Predictions of a model fitted to DFT for real and hypothetical materials (not first-principles results).

ML-r2SCAN+rVV10 run on Ge2Sb2Te5 (0001) with a NiSb2 (101) overlayer finished: interface dipole = 0.2 eV
ML-r2SCAN+rVV10 run on R3m MoS2(0001) on Fdd2 Au2O3(010) finished: interface dipole = -0.9 eV
ML-r2SCAN+rVV10 run on LiRhO2 (0001) with a CuGaSe2 (110) overlayer finished: interface dipole = 1.7 eV
ML-r2SCAN+rVV10 run on P63/m AcBr3(10-11) on Fm-3m CdF2(110) finished: interface dipole = 1.2 eV
ML-r2SCAN+rVV10 run on K3NbO4 (110) (I-43m) with a Ca3WO6 (10-1) overlayer finished: interface dipole = 2.0 eV
ML-r2SCAN+rVV10 run on AlP (110) with an YB2 (11-20) overlayer, fit 2 finished: interface dipole = -1.7 eV
ML-r2SCAN+rVV10 run on KZnF3 (100) with a NiTe2 (0001) overlayer finished: interface dipole = -0.7 eV
ML-r2SCAN+rVV10 run on SrV2O6 (001) with a PtF4 (010) overlayer finished: interface dipole = 3.0 eV
ML-r2SCAN+rVV10 run on F-43m GaAs(110) on Fd-3m ZnGa2O4(111) finished: interface dipole = 1.5 eV
ML-r2SCAN+rVV10 run on TiO2 (100) (P4_2/mnm) with a Mo2N (001) overlayer finished: interface dipole = -1.8 eV
ML-r2SCAN+rVV10 run on I4/mmm Pt2Si(100) on F-43m LiZnN(110) finished: interface dipole = 2.1 eV
ML-r2SCAN+rVV10 run on R-3m KHoS2(10-11) on Ima2 Sr2In2O5(100) finished: interface dipole = -1.3 eV
ML-r2SCAN+rVV10 run on LiCl (100) with a KMgF3 (100) overlayer finished: interface dipole = -0.8 eV
ML-r2SCAN+rVV10 run on CsPbCl3 (100) with a BaSiN2 (010) overlayer, fit 3 finished: interface dipole = -2.2 eV
ML-r2SCAN+rVV10 run on Na2Se (111) with a LaYO3 (100) overlayer finished: interface dipole = 0.8 eV
ML-r2SCAN+rVV10 run on Gd2O3 (110) with a rhombohedral Al2O3 (0001) overlayer finished: interface dipole = 1.4 eV
ML-r2SCAN+rVV10 run on rhombohedral Al2O3 (01-12) with a Sb2Te3 (0001) overlayer finished: interface dipole = -0.2 eV
ML-r2SCAN+rVV10 run on P63/mmc Na3Sb(10-11) on P42/nmc HfO2(100) finished: interface dipole = -0.7 eV
ML-r2SCAN+rVV10 run on trigonal GeO2 (10-11) with a BaTe2 (101) overlayer finished: interface dipole = -2.0 eV
ML-r2SCAN+rVV10 run on I4/mmm In(101) on I4/m Ba2CaWO6(001) finished: interface dipole = 1.7 eV
ML-r2SCAN+rVV10 run on SnF3 (110) with a TiSi (001) overlayer finished: interface dipole = -1.2 eV
ML-r2SCAN+rVV10 run on Pd3P2S8 (0001) with a hexagonal YSi2 (10-10) overlayer finished: interface dipole = -0.2 eV
ML-r2SCAN+rVV10 run on Mg2NF (101) with a MgF2 (101) overlayer finished: interface dipole = 0.9 eV
ML-r2SCAN+rVV10 run on Bi2O3 (10-1) with a LaRh2 (110) overlayer finished: interface dipole = 0.0 eV